Machine-learning estimates, not calculations

{"compound": "wurtzite AlN", "system": "interstitial Cl atom and P occupying one Al site side by side", "method": "ML-predicted HSE06", "complex binding energy for total charge +2 [eV]": 0.55}
{"compound": "monoclinic HfO2", "system": "Mo_Hf-F_i complex", "method": "ML-estimated HSE06", "remark": "shallow levels aren't counted", "depth of the 0/-1 level below the CBM [eV]": 2.15}
{"compound": "monoclinic ZrO2", "system": "Li_i defect directly beside an extra O atom between lattice sites", "method": "ML-HSE06", "remark": "shallow levels aren't counted", "(+1/-1) level measured from the valence band maximum [eV]": 2.15}
{"compound": "3C-SiC", "system": "extra, interstitial sodium atom beside a carbon vacancy", "method": "ML-predicted HSE06", "binding energy in the neutral charge state [eV]": 1.33}
{"compound": "alpha-Al2O3", "space_group": "R-3c", "system": "Mo atom occupying an Al site next to a Nb atom occupying an Al site", "method": "ML-predicted HSE06", "remark": "shallow levels aren't counted", "(+1/0) level measured from the valence band maximum [eV]": 4.91}
{"compound": "wurtzite GaN", "system": "extra, interstitial Ga atom next to a N interstitial", "method": "ML-HSE06", "remark": "shallow levels aren't counted", "position of the +2/0 level above the VBM [eV]": 2.44}
{"compound": "zincite (ZnO)", "system": "Mn_i defect and Be at an interstitial site side by side", "method": "ML-predicted HSE06", "fixed-charge binding energy (q = +3) [eV]": -0.67}
{"compound": "diamond cubic Si", "space_group": "Fd-3m", "system": "nearest-neighbour configuration of an extra Li atom between lattice sites and the Li_i defect", "method": "ML-predicted HSE06", "charge-conserving binding energy for Li_i(+1) + Li_i(+1) + 2 e⁻ → Li_i–Li_i(0) [eV]": -0.03}
{"compound": "diamond", "system": "single Cu interstitial as a nearest neighbour of the Na_i defect", "method": "ML-estimated HSE06", "remark": "shallow levels aren't counted", "thermodynamic charge transition level (+1/0) from the valence band [eV]": 3.07}